the Al0.625Ga0.375As/Al0.75Ga0.25As heterojunction, coherently strained to (001)-oriented GaP was studied in ML-HSE06 with spin–orbit coupling (remark: this method failed a lab check), where its CBM of the second layer relative to the first layer equals -0.09 eV.

Within ML-r2SCAN+rVV10, S18H10F12I2N2 (space group P-1) is found to have a hole effective mass mp* of 6.5 m0.

RbHoSe2(0001) (R-3m) deposited on PbI2(0001) (P6_3mc) [4H polytype] was studied in ML-r2SCAN+rVV10 with HSE06 band edges (remark: 4f levels left out), where its VBM of the film relative to the substrate equals 2.73 eV.

Within ML-r2SCAN, Be14NiIr (space group P-3m1) is found to have an ωp of 4.82 eV.